Crystal & Symmetry & Case & Theory & Remark & Result \\
\hline
CdTeO3 & P21/c & - & ML-DFT (r2SCAN) & - & electron effective mass m* 1.46 m_e \\
triclinic CuSe & P1 & (100) facet & ML-DFT (r2SCAN) & - & γ$_{surf}$ 0.30 J/m² \\
orthorhombic MgNb$_2$C$_3$ & Immm & (010) facet & an ML model of the study of adsorption in HSE06+D4 (starting from r²SCAN's structures) & - & HSE06-D4 E$_{ad}$ of H -0.96 eV \\
Si(100)/Li$_2$O(111) interface & - & - & ML-r²SCAN+rVV10 & this method failed a lab check & work of interfacial separation 0.86 J/m² \\
monoclinic Zn$_3$Co$_2$Ti$_5$ & P2/m & - & ML-DFT (r2SCAN) & - & predicted E$_g$ 0.00 eV \\
amorphous SiO2/HfO2 with an oxide layer of 75% P and 25% Sm & - & - & ML-DFT (r2SCAN) & a learned potential made the glass; this method failed a lab check; the HfO2 is largely crystalline & threshold voltage shift ΔV$_{th}$ -0.457 V \\
tetragonal Ti$_3$FeCo$_4$B$_2$ & P4/mbm & - & ML-DFT (r2SCAN) & - & modulus of rigidity (G) 132 GPa \\
Ta18Al6Ni12Te3Pt & Pm & - & ML-DFT (r2SCAN) & - & predicted E$_g$ 0.00 eV \\
rhombohedral CaAl$_2$O(BO$_3$)$_2$ & R$\bar{3}$c & H interstitial, in the growth that favours it most & ML-r²SCAN with HSE06 band edges & further charges may be stable & midgap formation energy 1.45 eV \\
VCuZnAl & P4mm & (102) surface & ML-DFT (r2SCAN) & - & vacuum work function 4.39 eV \\
interface between amorphous Ti$_{0.7}$Lu$_{0.3}$O$_{1.85}$ and Si & - & - & ML-r²SCAN with hybrid band edges & a learned potential made the glass; this method failed a lab check & conduction-edge offset (insulator minus the semiconductor) 0.36 eV \\
monoclinic Be$_3$Zn$_3$Bi$_4$O$_{13}$ & P2$_1$ & - & ML-DFT (r2SCAN) & - & static dielectric constant 20.5 \\
tetragonal Zn$_2$GaTaN$_4$ & I$\bar{4}$ & N-on-Zn antisite defect & ML-hybrid DFT (HSE06) & further charges may be stable & (+1/0) defect level above the top of the valence band 1.60 eV \\
MnAs2 & C2/m & (001) surface & ML-DFT (r2SCAN) & - & γ$_{surf}$ 0.50 J/m² \\
crystalline W$_3$AlN$_4$ on an amorphous HfO$_2$ substrate & - & - & ML-DFT (r2SCAN) & a learned potential made the glass; this method failed a lab check & effective workfunction Φ$_{eff}$ 4.20 eV \\
C7H17GeO7S & P-1 & - & ML-hybrid DFT (HSE06) & - & predicted E$_g$ 6.33 eV \\
hexagonal Mn$_3$Rh$_7$ & P$\bar{6}$m2 & - & ML-DFT (r2SCAN) & - & modulus of rigidity (G) 100 GPa \\
amorphous La53Hf21Ta18Al8 oxide & - & - & ML-r²SCAN with HSE06's shift & a learned potential made the glass; this method failed a lab check & predicted Tauc optical gap 5.21 eV \\
K2BaMgSb2 & Pmc21 & (120) surface & ML-r²SCAN+rVV10 & - & IP 2.77 eV \\
GaAsSb (43.75% Sb)–InAsSb (18.75% Sb) heterointerface, strained to GaSb (001) & - & - & ML-HSE06 with spin–orbit coupling & this method failed a lab check & CBM of the second layer relative to the first layer -0.36 eV \\
Ca$_4$As$_2$O(101)/CdO(100) interface & - & - & ML-r²SCAN+rVV10 & this method failed a lab check & work of interfacial separation 1.31 J/m² \\
CoFeAlS4 & P4122 & - & ML-r²SCANh & - & optical permittivity ε$_{opt}$ 9.2 \\
cubic SrCa$_3$PSe$_4$S$_2$ & Pm$\bar{3}$m & - & ML-r²SCAN+rVV10 & without LO-TO splitting & highest phonon wavenumber at q = 0 (without LO–TO splitting) 379 cm⁻¹ \\
triclinic HfTe$_8$Cl$_6$ & P$\bar{1}$ & S on the Cl site & an ML model of the study of a defect (r²SCAN+rVV10, against HSE06's band edges, with one trapped carrier's self-interaction removed) & further charges may be stable & ΔE$_f$ of the defect at midgap under optimal growth conditions for its formation 0.64 eV \\